Output of a DFT surrogate.

With ML-r2SCAN with hybrid band edges, we obtain for amorphous Sc0.8Y0.2O1.5 on SiGe (remark: a learned potential made the glass; this method failed a lab check) a conduction band offset (Sc₀.₈Y₀.₂O₁.₅ relative to SiGe) of 2.07 eV.
Calculations on the 4H-SiC–amorphous AlB₀.₆N₀.₆ interface with ML-r2SCAN with hybrid band edges (remark: a learned potential made the glass; this method failed a lab check) yield a conduction band offset (Al₁B₀.₆N₀.₆ relative to 4H-SiC) of 0.46 eV.
With ML-r2SCAN with hybrid band edges, we obtain for the 1L-WSe₂–amorphous Nb₀.₉Mg₀.₁O₁.₄₃N₀.₆₁ interface (remark: a learned potential made the glass; this method failed a lab check) a conduction band offset (Nb₀.₉Mg₀.₁O₁.₄₃N₀.₆₁ relative to WSe₂) of -0.56 eV.
With ML-r2SCAN with hybrid band edges, we obtain for amorphous Si0.8Al0.2O1.38N0.35 on GaSb (remark: a learned potential made the glass; this method failed a lab check) a conduction band offset (Si₀.₈Al₀.₂O₁.₃₈N₀.₃₅ relative to GaSb) of 3.48 eV.
With ML-r2SCAN with hybrid band edges, we obtain for the 4H-SiC–amorphous B₀.₈Mg₀.₂O₁.₂N₀.₁₃ interface (remark: a learned potential made the glass; this method failed a lab check) a conduction band offset (B₀.₈Mg₀.₂O₁.₂N₀.₁₃ relative to 4H-SiC) of 2.77 eV.
Calculations on amorphous Sc0.7Si0.3O1.65 on Ge7Sn with ML-r2SCAN with hybrid band edges (remark: a learned potential made the glass; this method failed a lab check) yield a conduction band offset (Sc₀.₇Si₀.₃O₁.₆₅ relative to Ge₇Sn) of 3.54 eV.
With ML-r2SCAN with hybrid band edges, we obtain for amorphous Si0.8P0.2O2.1 on 3C-SiC (remark: a learned potential made the glass; this method failed a lab check) a conduction band offset (Si₀.₈P₀.₂O₂.₁ relative to 3C-SiC) of 3.75 eV.
Calculations on amorphous Hf0.8Mg0.2O1.8 on GaAs with ML-r2SCAN with hybrid band edges (remark: a learned potential made the glass; this method failed a lab check) yield a conduction band offset (Hf₀.₈Mg₀.₂O₁.₈ relative to GaAs) of 2.16 eV.
Calculations on the 4H-SiC–amorphous Zr₀.₆Ge₀.₄O₂ interface with ML-r2SCAN with hybrid band edges (remark: a learned potential made the glass; this method failed a lab check) yield a conduction band offset (Zr₀.₆Ge₀.₄O₂ relative to 4H-SiC) of 0.62 eV.
Calculations on amorphous Zr0.7Hf0.3O1.22N0.52 on Ge with ML-r2SCAN with hybrid band edges (remark: a learned potential made the glass; this method failed a lab check) yield a conduction band offset (Zr₀.₇Hf₀.₃O₁.₂₂N₀.₅₂ relative to Ge) of 1.54 eV.
With ML-r2SCAN with hybrid band edges, we obtain for the 4H-SiC–amorphous Ta₀.₉Be₀.₁O₂.₃₅ interface (remark: a learned potential made the glass; this method failed a lab check) a conduction band offset (Ta₀.₉Be₀.₁O₂.₃₅ relative to 4H-SiC) of 0.35 eV.
Calculations on the InGaAs₂–amorphous Nb₀.₇Si₀.₃O₁.₇₁N₀.₄₃ interface with ML-r2SCAN with hybrid band edges (remark: a learned potential made the glass; this method failed a lab check) yield a conduction band offset (Nb₀.₇Si₀.₃O₁.₇₁N₀.₄₃ relative to InGaAs₂) of 1.48 eV.
With ML-r2SCAN with hybrid band edges, we obtain for the 1L-MoTe₂–amorphous Hf₀.₉Al₀.₁O₁.₉₅ interface (remark: a learned potential made the glass; this method failed a lab check) a conduction band offset (Hf₀.₉Al₀.₁O₁.₉₅ relative to MoTe₂) of 1.77 eV.
Calculations on the Ga₂AsP–amorphous Ti₀.₇Hf₀.₃O₂ interface with ML-r2SCAN with hybrid band edges (remark: a learned potential made the glass; this method failed a lab check) yield a conduction band offset (Ti₀.₇Hf₀.₃O₂ relative to Ga₂AsP) of 0.42 eV.
Calculations on the GaN–amorphous Mg₀.₇Zr₀.₃O₁.₃ interface with ML-r2SCAN with hybrid band edges (remark: a learned potential made the glass; this method failed a lab check) yield a conduction band offset (Mg₀.₇Zr₀.₃O₁.₃ relative to GaN) of 1.41 eV.
Calculations on the 4H-SiC–amorphous Tb₀.₇Pr₀.₃O₁.₅ interface with ML-r2SCAN with hybrid band edges (remark: a learned potential made the glass; this method failed a lab check; 4f levels left out) yield a conduction band offset (Tb₀.₇Pr₀.₃O₁.₅ relative to 4H-SiC) of -0.24 eV.
Calculations on the 4H-SiC–amorphous Ga₂Zr₂O₇ interface with ML-r2SCAN with hybrid band edges (remark: a learned potential made the glass; this method failed a lab check) yield a conduction band offset (Ga₂Zr₂O₇ relative to 4H-SiC) of 0.22 eV.
With ML-r2SCAN with hybrid band edges, we obtain for the 4H-SiC–amorphous Pr₂O₃ interface (remark: a learned potential made the glass; this method failed a lab check; 4f levels left out) a conduction band offset (Pr₂O₃ relative to 4H-SiC) of -0.29 eV.
With ML-r2SCAN with hybrid band edges, we obtain for the 1L-WS₂–amorphous Si₀.₉Ho₀.₁O₁.₉₅ interface (remark: a learned potential made the glass; this method failed a lab check; 4f levels left out) a conduction band offset (Si₀.₉Ho₀.₁O₁.₉₅ relative to WS₂) of 2.56 eV.
Calculations on the GaN–amorphous La₀.₆Sc₀.₄O₁.₅ interface with ML-r2SCAN with hybrid band edges (remark: a learned potential made the glass; this method failed a lab check) yield a conduction band offset (La₀.₆Sc₀.₄O₁.₅ relative to GaN) of 1.73 eV.
With ML-r2SCAN with hybrid band edges, we obtain for the SiGe₃–amorphous TaPrO₄ interface (remark: a learned potential made the glass; this method failed a lab check; 4f levels left out) a conduction band offset (TaPrO₄ relative to SiGe₃) of 2.13 eV.
Calculations on the 4H-SiC–amorphous Ca₀.₈Ge₀.₂O₁.₁₁Ba₀.₁₂ interface with ML-r2SCAN with hybrid band edges (remark: a learned potential made the glass; this method failed a lab check) yield a conduction band offset (Ca₀.₈Ge₀.₂O₁.₁₁Ba₀.₁₂ relative to 4H-SiC) of -0.48 eV.
With ML-r2SCAN with hybrid band edges, we obtain for amorphous Si0.6Sc0.4O1.8 on monolayer MoS2 (remark: a learned potential made the glass; this method failed a lab check) a conduction band offset (Si₀.₆Sc₀.₄O₁.₈ relative to MoS₂) of 2.70 eV.
Calculations on the InAlAs₂–amorphous Nb₀.₇Ge₀.₃O₂.₃₅ interface with ML-r2SCAN with hybrid band edges (remark: a learned potential made the glass; this method failed a lab check) yield a conduction band offset (Nb₀.₇Ge₀.₃O₂.₃₅ relative to InAlAs₂) of 0.58 eV.